Note: every value here is a machine-learned estimate of the named method's result; none was calculated or measured. Some random noise has been added.

Question: For the Al3Sc(111)/4H-type SiC(11-20) stack with an amount of F equivalent to 0.19 ML between the layers (remark: not checked against measurements), what is the film-substrate work of separation (including relaxation, with the impurity remaining on the surface where it is more stable) in estimated r2SCAN? Answer: 1.9 J/m².
The table lists the estimated r2SCAN relaxed separation work for the Bi(0001)/W-ended CuAl2-type W2B(001) junction incorporating 2.4e14 atoms/cm² of C (remark: not checked against measurements) as 1.6 J/m2.
Within the estimated r2SCAN+rVV10 approximation, the relaxed separation work for the Cd(0001)/CaO(110) (rock salt structure) junction incorporating 7.1 atoms/nm² of Zr (remark: this method failed a lab check: a work of adhesion's change between two substrates) takes the value 2.48 J/m2.
The value we adopt for the estimated r2SCAN+rVV10 impurity-modified work of separation of W(110) in contact with B-ended CuAl2-type Mo2B(001) across an interface containing H at 0.56 monolayer coverage (remark: this method has passed no lab check, and failed one on pairs that react) is 4.1 J/m².
When a layer of Ni(001) on a substrate of delafossite-type PtCoO2(01-12) with C at a dose of 1.4e15 cm^-2 sandwiched between them (remark: not checked against measurements) is treated with estimated r2SCAN, the relaxed work of adhesion is about 0.80 J/m².
Note on a film of Mo(110) on ZrO2(001) (tetragonal zirconia structure) with Cl at 8.9 atoms per nm² at the interface (remark: not checked against measurements): relaxed separation work with estimated r2SCAN is 0.1 J/m².
We consider Au(001) deposited over a sheet density of 7.6e14 B atoms per cm² on CrB-type VB(111) (remark: this method has passed no lab check, and failed one on pairs that react), for which the estimated r2SCAN+rVV10 work of separation after relaxation is 2.8 J/m2.
Within estimated r2SCAN, the relaxed work of adhesion for CoSi2(111) (fluorite structure) coated with Bi(0001), with C at 4.1 atoms per nm² at the boundary (remark: not checked against measurements) comes to 0.3 J/m².
Note that the estimated r2SCAN work of separation after relaxation for Tl(0001) bonded to anti-rutile-type Ti2N(110) with 9.5 atoms/nm² of O in between (remark: not checked against measurements) is about 0.3 J/m2.
Within the estimated r2SCAN+rVV10 approximation, the film-substrate work of separation (including relaxation, with the impurity remaining on the surface where it is more stable) for the Ag(001)/Ta-ended Ta2B(001) (CuAl2 structure) junction incorporating a sheet density of 9.0e14 O atoms per cm² (remark: this method has passed no lab check, and failed one on pairs that react) takes the value 1.1 J/m2.
